Q: What does ML-r²SCAN give for La3OIr2 [Pnma]?
A: The enthalpy of formation is -1.51 eV per atom.

Task: estimate the ML-HSE06+D3 result for RbS2IO8 [P21/c].
Answer: enthalpy of formation -1.22 eV per atom